Estimates for ideal, clean interfaces

Compound, Functional, Remark, Work of separation [J/m^2]
Fm-3m TiN(100) on P63/mmc Dy(10-11), ML-r2SCAN+rVV10, -, 2.26
Im-3m Ir3Ge7(110) on P21/c As2Se3(010), ML-r2SCAN+rVV10, this method failed a lab check: work of separation, 1.01
P-3m1 ZrS2(0001) on Fm-3m PbS(111), ML-r2SCAN+rVV10, -, 0.27
P4/mmm MnAl(001) on Pnnm InS(100), ML-r2SCAN+rVV10, this method failed a lab check: work of separation, 2.03
magnesium(0001)/litharge-structured tin monoxide (001), ML-r2SCAN+rVV10, this method failed a lab check: a work of adhesion's change between two substrates, 0.34
rubidium bromide (110) (Fm-3m) covered by Pt3Ge(101) (I4/mcm), ML-r2SCAN+rVV10, this method failed a lab check: work of separation, 0.53
P63/mmc NiAs(10-10) on C2/m HgCdO2(100), ML-r2SCAN+rVV10, this method failed a lab check: work of separation, 0.66
zinc telluride (100) (F-43m) covered by rubidium azide (001) (I4/mcm), ML-r2SCAN+rVV10, -, 0.9
Pnma Ni2Ge(100) on R-3m LiPb(01-12), ML-r2SCAN+rVV10, -, 1.62
P-421c Pd4Se(001) on Fm-3m Ir(100), ML-r2SCAN+rVV10, -, 4.71
P63/mmc NbSe2(0001) on Pbcn Mo2C(101), ML-r2SCAN+rVV10, -, 2.4
scandium(0001)/rock salt-structured hafnium nitride (001), ML-r2SCAN+rVV10, "this method has passed no lab check, and failed one on pairs that react", 2.85
P6/mmm YSi2(11-20) on I4/mmm VNi3(001), ML-r2SCAN+rVV10, -, 3.4
Ta2Se3(10-1) (P2_1/m) covered by PmPo(100) (Fm-3m), ML-r2SCAN+rVV10, -, 0.72
silver selenate (001) (Fddd) covered by ruthenium diarsenide (010) (Pnnm), ML-r2SCAN+rVV10, -, 1.47
ferric oxide (01-12) (R-3c) covered by platinum(110) (Fm-3m), ML-r2SCAN+rVV10, this method failed a lab check: work of separation, 1.97